Properties predicted by machine learning for real and hypothetical materials (not first-principles results).

With ML-r2SCAN meta-GGA, we obtain for glassy Co$_{24}$Ta$_{18}$B$_{25}$N$_{33}$ (remark: a learned potential made the glass; the modulus is about 15% above a fully relaxed glass's) a modulus of elasticity of 187 GPa.
Calculations on glassy Ti$_{0.63}$La$_{0.37}$O$_{1.531}$N$_{0.189}$ with ML-r2SCAN+rVV10 (remark: a learned potential made the glass) yield a modulus of elasticity of 105 GPa.